Properties predicted by machine learning.

ML-r²SCAN run on monoclinic Y₂Ru₂In₂C (C2/m) finished: Young's modulus = 105 GPa
ML-r²SCAN run on Ca2TiTaO4 (P-4) finished: Young's modulus = 216 GPa
ML-r²SCAN run on trigonal Ag₂Ga₇ (P3̄1m) finished: Young's modulus = 43 GPa
ML-r2SCAN+rVV10 run on orthorhombic Ba₅Ni₅Se₄O₆ (Pbcn) finished: Young's modulus = 84 GPa
ML-r²SCAN run on rhombohedral K₃Ag₃W₂O₆F₆ (R3̄) finished: Young's modulus = 37 GPa
ML-r²SCAN run on rhombohedral VMnCo₄P₂ (R3̄m) finished: Young's modulus = 277 GPa
ML-r²SCAN run on tetragonal PbBiNpO₆ (P4₂nm) finished: Young's modulus = 97 GPa
ML-r²SCAN run on monoclinic Co₃Se₄ finished: Young's modulus = 126 GPa
ML-r²SCAN run on orthorhombic InPd₃Be₂ (Imm2) finished: Young's modulus = 136 GPa
ML-r²SCAN run on tetragonal Mg₃Sn₇Ge₈N₂ (P4̄m2) finished: Young's modulus = 80 GPa
ML-r2SCAN+rVV10 run on triclinic Y₃PN₅ (P1̄) finished: Young's modulus = 199 GPa
ML-r2SCAN+U run on Zn2NiIrO6 (P21/c) finished: Young's modulus = 197 GPa
ML-r2SCAN+rVV10 run on Cd3V2O8 (R-3m) finished: Young's modulus = 94 GPa
ML-r2SCAN+U run on triclinic Ba₂CaYCo₈O₁₄ (P1) finished: Young's modulus = 98 GPa
ML-r²SCAN run on tetragonal NbGaAl₂ (I4̄m2) finished: Young's modulus = 263 GPa
ML-r²SCAN run on Ca3Ag3Ga8 (Immm) finished: Young's modulus = 108 GPa
ML-r2SCAN+rVV10 run on triclinic Mg₂HgCdTe₄ (P1̄) finished: Young's modulus = 34 GPa
ML-r²SCAN run on cubic Au₇Al (Fm3̄m) finished: Young's modulus = 56 GPa
ML-r²SCAN run on orthorhombic Ti₃Ga₃Sn₂ (Pmmm) finished: Young's modulus = 126 GPa
ML-r²SCAN run on monoclinic Ca₄Hf₃TiTe₃SO₂₄ (P2₁) finished: Young's modulus = 113 GPa
ML-GGA-PBEsol run on tetragonal YMoAg (P4/nmm) finished: Young's modulus = 118 GPa
ML-r2SCAN+U run on monoclinic KBaPbF₅ (Cc) finished: Young's modulus = 41 GPa
ML-r2SCAN+rVV10 run on trigonal CsAg₂Cl₃ (P3̄m1) finished: Young's modulus = 22 GPa
ML-r2SCAN+rVV10 run on triclinic MgZnSn₂As₄ (P1̄) finished: Young's modulus = 73 GPa